formula; space group; system; method; remark; result
a-WO3–ZnO–Lu2O3–Al2O3 (42.2 mol% WO3, 37.3 mol% ZnO, 15.7 mol% Lu2O3, 4.8 mol% Al2O3); -; -; ML-r²SCAN+rVV10; a learned potential made the glass; Young's modulus 68 GPa
monoclinic InTbCs2At4Cl12; C2, monoclinic; -; ML-r²SCAN+rVV10; -; electron effective mass 2.07 electron masses
hexagonal Ir3Pt2Lu; P6/mmm, hexagonal; (10-11) facet; ML-r²SCAN+rVV10; -; surface energy 2.42 J/m²
CaTiO3 (100) on a MoSe2 (0001) substrate; -; -; ML-r²SCAN+rVV10; this method failed a lab check; work of separation 0.37 J/m²
monoclinic Cu2NaH3P2O8F2; C2/m, monoclinic; -; ML-r²SCAN+U; -; shear modulus 28.4 GPa
triclinic Si3As2Se3; P1, triclinic; -; ML-r²SCAN+rVV10; -; hole mass 0.81 m_e
Cu3VSe4 (110) deposited on PbClF (001); -; -; ML-r²SCAN+rVV10 with HSE06 band edges; -; valence offset (film less substrate) 3.05 eV
tetragonal Al2DyAs2; I4cm, tetragonal; -; ML-r²SCAN; -; phonon-limited resistivity at 300 K 25.4 μΩ cm